All results below come from a machine-learned surrogate that estimates what the named method would give; none is a calculation or measurement. Some random noise has been added.

The pair dissociation energy (energy needed to split the neutral pair into isolated neutral defects) obtained with ML-HSE06 for Te on a host lattice site and Ni on the Ge sublattice in adjacent positions in the Ge lattice is 2.3 eV.
If ML-HSE06 is used for Sc at an interstitial site as a nearest neighbour of one Mn atom in an interstitial position in polar orthorhombic HfO2, the resulting pair stabilization energy (energy saved by combining two neutral defects into a neutral complex) is 0.66 eV.
ML-HSE06 puts the pair binding energy (neutral charge states, negative if unbound) for a pair of adjacent defects in In2O3 (Ia-3) comprising one Sr atom in place of a host In atom and Bi substituting for O at 1.59 eV.
Property: segregation energy per atom (most stable interface position minus a position inside the semiconductor); system: a single Mn interstitial at the buried interface of Nb3Ga-covered Si(111) (remark: an idealized interface); ML-r2SCAN value: -2.57 eV.
Method: ML-r2SCAN; property: interface segregation energy (lowest-energy interface site minus semiconductor bulk site); structure: the Zn_Si substitutional defect at the junction of CuTe (relaxed from COD 1526237) and Si(110) (remark: an idealized interface); value: about -1.86 eV.
With exchange and correlation described by ML-HSE06, the defect-pair binding energy for the Ag_Ge substitutional defect and a single Zr interstitial in adjacent positions in the Ge lattice (remark: all defects neutral) is 2.3 eV.
Within ML-r2SCAN, the interface segregation energy (lowest-energy interface site minus semiconductor bulk site) for a single Sb atom replacing Si at an interface site in the NbNi3/Si(001) stack (remark: an idealized interface) comes to -0.6 eV.
Applied to Cu(001) on Al-ended V2AlC(0001) (211 MAX structure) with 6.0e14 Mg atoms per square centimetre trapped beneath the film (remark: not checked against measurements), ML-r2SCAN gives the film-substrate work of separation (including relaxation, with the impurity remaining on the surface where it is more stable) as 1.5 J/m2.
The relaxed work of adhesion for W(110) bonded to niobium monoxide-type NbO(110) with a sheet density of 9.0e14 F atoms per cm² in between (remark: not checked against measurements), according to ML-r2SCAN, is 0.3 J/m².
For the Ni(001)-on-tetragonal zirconia-type ZrO2(101) interface carrying F impurities at 4.4e14 cm⁻² (remark: this method failed a lab check: a work of adhesion's change between two substrates), we find the ML-r2SCAN+rVV10 interfacial work of separation to be 1.2 J/m2.
The predicted pair binding energy (energy of the isolated neutral defects minus that of the neutral pair) for the 1NN complex of Se occupying one Ge site with an interstitial Hf atom in germanium, using ML-HSE06, is about 1.6 eV.
Modelling germanium with a substitutional Zr atom sitting right next to one Cu atom in an interstitial position with ML-HSE06, one finds that the binding energy (separated minus paired, all defects neutral) is 1.8 eV.
Modelling the Pt3Sn(111)/thortveitite-type Y2Si2O7(110) stack with 2.5e14 Cr atoms per square centimetre between the layers (remark: this method failed a lab check: a work of adhesion's change between two substrates) with ML-r2SCAN+rVV10, one finds that the relaxed adhesion energy (work per area to split the interface, minimized over which surface keeps the impurity) is 1.7 J/m2.
For the nearest-neighbour pair of one Cd atom in place of a host Si atom and the Si vacancy in 4H-SiC, ML-HSE06 gives the binding energy (drop in energy from two distant neutral defects to one neutral pair) as about 0.87 eV.
